Estimates, from a fitted model

For each compound: ML-estimated fundamental gap [eV]; ML-estimated heat conductivity [W/(m K)]; ML-estimated bulk modulus B [GPa]
Y4TiS4O4 (C2/m) = 0.95 2.01 97
In2Se4.97S0.03 = 1.63 0.70 22.9
ZnAs<sub>1.95</sub>Sb<sub>0.05</sub> = 1.02 3.80 56
Zr<sub>0.7452</sub>Hf<sub>0.0648</sub>Se<sub>2</sub> = 0.93 2.52 39.5
Cu<sub>2</sub>In<sub>0.9</sub>Er<sub>0.1</sub>O<sub>4</sub> = 1.21 3.74 169
Cu<sub>0.88</sub>Li<sub>1.12</sub>CdSnS<sub>4</sub> = 1.83 2.23 53
Li<sub>0.96</sub>Na<sub>0.04</sub>SbTe<sub>2</sub> (Fm-3m, cubic) = 0.24 0.78 28.6
SrAsO<sub>2</sub>Br = 3.84 1.35 43.5
Cs<sub>2</sub>Be<sub>3</sub>Te<sub>4</sub> = 2.95 1.38 23.4
Ca<sub>0.92</sub>Sr<sub>0.08</sub>TiO<sub>3</sub> = 3.32 3.54 175
SrYO(BiO3) = 3.21 1.44 77
ZnP<sub>2</sub>MoO<sub>7</sub> = 3.00 3.58 81
KInTe<sub>3</sub>O<sub>8</sub> = 3.97 1.34 33.3
Cu<sub>0.94</sub>Ag<sub>0.06</sub>BS<sub>2</sub> = 3.54 4.86 126
LaAgTeS<sub>0.4</sub>Se<sub>0.6</sub> = 1.47 0.66 51
MgS<sub>0.1</sub>Te<sub>0.9</sub> = 3.34 3.20 41.2